Properties predicted by machine learning for real and hypothetical materials:

According to ML-DFT-r2SCAN, the interface between largely disordered Sr3Tc and a-HfO2, with 4.5 O/nm² at the interface (remark: a learned potential made the glass; this method failed a lab check) has an eWF of 3.3 eV. At the ML-DFT-r2SCAN level, an isolated Sb solute atom in Mn (manganese) (I-43m, #217) shows a solution energy referenced to the solute's elemental chemical potential of -0.3 eV. According to ML-r2SCAN+rVV10, the (021) face of C12H12I4Cu2O6 (C2/c, #15) (from the bulk band edges) has an ionization potential (IP) of 5.9 eV. According to ML-r2SCAN, quasi-harmonic to first order, Rb6Si6Pd2C3O22 (P2, #3) has a direction-averaged linear expansion coefficient αL(300 K) computed with the r2SCAN functional of 14 ×10⁻⁶ K⁻¹. At the ML-DFT-r2SCAN level, the (100) face of Ca3Sc2O6 (P2_1/c, #14) shows an ionization potential (IP) of 5.0 eV. At the ML-r2SCAN+rVV10 with HSE06 band edges level, La on Cu's site in La3CuSnS7 (P63) (in the growth that favours it most) (remark: further charges may be stable) shows a formation energy for EF in the middle of the band gap of 2.5 eV. At the ML-DFT-r2SCAN level, BeScHfN3 (Cc, #9) shows a high-frequency dielectric constant ε∞ of 7.4. At the ML-r2SCAN+rVV10 level, CuAl5Se8 (P-42m) shows an effective hole mass of 1.6 m0. According to ML-DFT-HSE06, O vacancy in BAl7O12 (R-3) (remark: further charges may be stable) has an E(+/0) - E_VBM of 4.3 eV. At the ML-r2SCAN and r2SCAN+rVV10 level, RaFe2Se4 (C2/m, #12) shows a high-frequency dielectric constant ε∞ of 8. According to ML-r2SCAN+rVV10 with HSE06 band edges, the IrSi (011)/AlP (110) interface (remark: this method failed a lab check) has a Schottky barrier height for electrons of 0.9 eV. At the ML-DFT-HSE06 level, Ta2AsS10 (P2_12_12, #18) shows a predicted VBM–CBM gap of 1.9 eV. At the ML-DFT-r2SCAN level, Sr2AgF7 (C2/c, #15) shows a bulk modulus B0 of 57 GPa. According to ML-r2SCAN with HSE06 band edges, HfGa2 on Ge(111) (remark: this method failed a lab check) has a Schottky barrier height for electrons of 0.5 eV. According to ML-r2SCAN+rVV10, single-layer ZrSe2 contacted by Os (0001) has an unrelaxed W_sep of 1.5 J m-2. According to ML-DFT-HSE06, Sr7Mg7Si2Ge8 (P2_1, #4) has a predicted VBM–CBM gap of 0.4 eV. According to ML-r2SCAN+rVV10, a-Sn0.51In0.33Zn0.16O1.68 (remark: a learned potential made the glass) has an energy of formation ΔEf of -1.7 eV per atom. At the ML-DFT-r2SCAN level, the (110) face of NbMn4Ga (F-43m, #216) shows a work function Φ of 4.1 eV. At the ML-r2SCAN+rVV10 and HSE06 level, Cs2PuO2Br4 (C2/m, #12) shows a low-frequency dielectric constant of 5.8. According to ML-r2SCAN+rVV10, Cmcm ZrTe5(010) on Pm-3m LaZn(110) (remark: this method failed a lab check) has a work of separation W_sep of 1.5 J m-2. According to ML-r2SCAN+rVV10, the (10-1) surface of Ar2Sc2SnSe8 (P-1) has an ionization potential (IP) of 5.6 eV. At the ML-r2SCAN+rVV10, averaged at 300 K level, Ca2OI2 (Ibam, #72) shows an average hole effective mass of 1.2 m0. According to ML-r2SCAN, quasi-harmonic to first order, CsHIF7 (P-1, #2) has a direction-averaged linear expansion coefficient αL(300 K) computed with the r2SCAN functional of 33 ×10⁻⁶ K⁻¹. According to ML-vdW-DF-cx, Mn8Cu6B3WSe14 (P-4m2) has a formation enthalpy of -0.2 eV per atom.